Formula & Space group & System & Functional & Remark & Trap level E$_t$ − E$_v$ (0/+) [eV] \\
\hline
ordered Cs$_{0.5}$Rb$_{0.5}$S$_2$ & I$\bar{4}$2d & barium dopant on a cesium site (BaCs) & ML-HSE06 & further charges may be stable & 2.27 \\
Ga$_3$O$_7$P & R3m & fluorine dopant on an oxygen site (FO) & ML-r2SCAN with HSE06 band edges & further charges may be stable & 5.11 \\